# Surrogate-model predictions

| crystal | symmetry | theory | bulk modulus B [GPa] |
|---|---|---|---|
| Mo₄Fe₂C (molybdenum iron carbide) | Fd-3m, No. 227 | ML-r²SCAN | 260 |